Machine-learning estimates, not calculations

At the estimated r2SCAN+rVV10 level, MnAs(10-10)/IrO2(101) shows a separation work of 2.01 J m-2.
At the estimated r2SCAN+rVV10 level, V(111)/MnO2(100) (remark: this method failed a lab check: work of separation) shows a separation work of 5.15 J m-2.
According to estimated r2SCAN+rVV10, Nb3Te4(10-10)/ZnTe(110) (remark: this method failed a lab check: work of separation) has a separation work of 0.66 J m-2.
At the estimated r2SCAN+rVV10 level, MgPd(110)/BaS(100) (remark: this method failed a lab check: work of separation) shows a separation work of 0.98 J m-2.